{"compound": "cubic MgS(100)/rhombohedral RbTmO2(0001), coincidence cell 2", "method": "ML-r2SCAN+rVV10 with HSE06 band edges", "remark": "4f levels left out", "valence offset (film less substrate) [eV]": -3.00}
{"compound": "W(100)–monolayer Sb2Te3 interface", "method": "ML-r2SCAN+rVV10", "unrelaxed work of separation [J/m²]": 4.44}
{"compound": "triclinic CsWS3F", "space_group": "P-1", "method": "ML-DFT-r2SCAN", "predicted band gap [eV]": 1.81}
{"compound": "trigonal Cs2KI3", "space_group": "P-3m1", "system": "K_i migration, ion charge: 1, path: the easiest", "method": "ML-r2SCAN+rVV10 on a learned potential's paths", "migration barrier [eV]": 0.28}